Q: What does ML-HSE06 give for BaSb₂F₁₂ (space group P1̄)?
A: The refractive index is 1.46.

Task: estimate the ML-r2SCAN result for intermetallic PbZr₂Pt₉ (space group P4/mmm).
Answer: reflectivity at 633 nm 58 %

Q: What does ML-r2SCAN give for Sc8Sn4CN3 (space group P-3m1)?
A: The interband ε2 at 1.25 eV is 21.

Q: What does ML-r²SCAN+U give for KCuFeCrO₄ (space group Pmm2)?
A: The predicted direct band gap is 1.8 eV.

Q: What does ML-r²SCAN+U give for Mg₂CoB₂O₆ (space group P2₁/c)?
A: The splitting between the top valence band and the next same-spin band is 0.01 eV.

Q: What does ML-r²SCAN shifted to the HSE06 gap give for KNdW₂O₈ (potassium neodymium tungsten oxide) (space group I4̄) (remark: 4f levels left out)?
A: The predicted onset energy in excess of the band gap Eg is 0.12 eV.

Q: What does ML-r2SCAN give for the intermetallic VIn₆Fe₂Ni₃ (110) surface (space group P4/mmm)?
A: The mean in-plane tensile surface stress is 2.0 N/m.

Task: estimate the ML-r2SCAN result for intermetallic Mn₃HfZn (space group Cmcm).
Answer: interband ε2 at 1.5 eV 29

Task: estimate the ML-r²SCAN+rVV10 result for LiMg₂AgAs₂ (lithium magnesium silver arsenide) (space group I4̄2d).
Answer: predicted energy gap including spin-orbit interaction 1.0 eV

Q: What does ML-r2SCAN give for orthorhombic perovskite ErAlO₃?
A: The vibrational Helmholtz energy A_vib at 600 K is -22 meV atom⁻¹.

Task: estimate the ML-r²SCAN+rVV10 result for BaSr2LaSe4 (space group P2/m).
Answer: density of states at the Fermi energy 0.28 per eV per atom

Q: What does ML-r²SCAN with HSE06 band edges give for Hᵢ in Sr₂GeO₄ (space group Pna2₁) (growth conditions giving the lowest defect formation energy) (remark: further charges may be stable)?
A: The ΔEf(q = +1) with the Fermi energy at the VBM is -2.1 eV.